Properties predicted by machine learning for materials that may not exist (not simulated directly).

When non-crystalline 95.3GeO₂–4.7Y₂O₃ (mol%) is calculated with ML-DFT-r2SCAN (remark: a learned potential made the glass), the formation energy per atom (ΔE_f) is -2.21 eV atom⁻¹. When AgMg(110) on top of brookite-type TiO₂(110) is calculated with ML-r2SCAN+rVV10 with HSE06 band edges, the n-type SBH is 0.33 eV. When hexagonal HgGa₂Se₂ (space group P-6m2) is calculated with ML-HSEsol, the clamped-ion dielectric permittivity ε(∞) is 7.18. We ran ML-r2SCAN, quasi-harmonic to first order on cubic NbGa (space group Pm-3m) and found that its r2SCAN-calculated average linear thermal expansivity at T = 300 K is 10.1 ×10⁻⁶ K⁻¹. We ran ML-DFT-PBEsol on rhombohedral Sc₃WAl₅(10-11) surface (space group R-3m) and found that its surface energy γ is 1.66 J/m². We ran ML-DFT-r2SCAN on monoclinic Mg₅Si₆As₁₀Pt₂ (space group Pm) (remark: without LO-TO splitting) and found that its highest optical phonon frequency at Γ is 457 1/cm. We ran ML-r2SCAN+rVV10 with HSE06 band edges on Pt(001) on LaAlO3(11−20) (rhombohedral perovskite structure) and found that its n-type SBH is 2.33 eV. When a mercury atom occupying an erbium lattice site in orthorhombic SrEr₂Se₄ (space group Pnma) is calculated with an ML model of the study of a defect (r2SCAN+rVV10, against HSE06's band edges) (remark: further charges may be stable), the formation energy of the defect with the Fermi level at mid-gap, under growth conditions that favour it is 0.53 eV. When a TaMoN/AlGaN₂(0001) Schottky junction is calculated with ML-r2SCAN with HSE06 band edges (remark: this method failed a lab check), the n-type SBH is 1.39 eV. We ran ML-r2SCAN with HSE06 band edges on a barium atom occupying a rubidium lattice site in tetragonal Rb₂MgF₄ (space group I4/mmm) (in the growth environment that most promotes this defect) (remark: further charges may be stable) and found that its defect formation energy with E_F halfway between the VBM and CBM is -1.76 eV. When trigonal Pu₄NBr₃F₂ (space group P3m1) is calculated with ML-r2SCAN+rVV10, the ΔH_f is -2.34 eV atom⁻¹. We ran ML-DFT-r2SCAN on Mg4InTaO8 (space group Cmmm) and found that its compression modulus is 148 GPa. When the (111) surface of Hf4AuZn11 (space group I4/mmm) is calculated with ML-DFT-r2SCAN, the surface energy γ is 1.62 J/m². We ran ML-r2SCAN+U+rVV10 on monoclinic MnAl₂Cl₈ (space group C2/c) and found that its G is 6.9 GPa. When cubic SnTe(100) with a cubic C(111) overlayer is calculated with ML-r2SCAN+rVV10 with HSE06 band edges, the valence-band edge of C above that of SnTe is -1.49 eV. We ran an ML model of a dielectric-dependent hybrid with spin–orbit coupling on the NaTaO₃/KTaO₃ heterojunction, pseudomorphic on KNbO₃(001) (remark: this method failed a lab check) and found that its conduction-band edge of KTaO₃ above that of NaTaO₃ is -0.32 eV.